Estimates, from a fitted model

# ML-estimated Debye temperature [K]; ML-estimated average atomic volume [Å³]; ML-estimated microhardness [GPa]
ScSb₀.₃As₀.₇ = 354 22 5.7
Li₂Fe₃B (P4₃32, no. 212) = 428 11.6 5.5
K₀.₈₇₄Cs₀.₀₇₆Ni₁.₈₆Se₂ = 198 21 1.59
Sr2CaYO6 = 420 14.9 6.0
Al₀.₉₃Hg₀.₀₂B₁.₉₈ = 847 8.7 13.6
Y₁.₇₃Tm₀.₂₇O₃ = 471 14.8 8.4
NaPb₂Cl₉ = 136 29 0.58
GdBiSSeO (P4/nmm, no. 129) = 213 22 2.28
AsPd (Pm3̄m, no. 221) = 231 16.7 3.10
Tl₂Rh₃ = 231 17.4 3.15
LuAuRh4 = 278 16.0 3.58
YGa₂Au = 284 19.1 3.82
LiAl2N = 585 12.5 4.54
Cs₂As₂Au = 122 36 1.31
Ni₃CuGe₂ = 341 12.2 4.02
Ni₀.₂Pd₀.₈Te₂ = 210 24 1.94
Au₀.₂Pd₀.₈Te₂ = 205 25 1.87
Eu₂Ir₂S₇ (Fd3̄m, no. 227) = 266 19.5 4.62
MgCo₂Ge₂ = 409 14.5 6.7
PrCrFeO₆ (P3̄, no. 147) = 381 13.3 5.4
Mg8CePd3 (R-3m) = 276 21 3.39
LaMgFe₄ = 296 16.9 4.45
LiAu₂ (Fd3̄m, no. 227) = 183 17.4 2.44
FeGeRh₂ (Fm3̄m, no. 225) = 328 13.5 4.86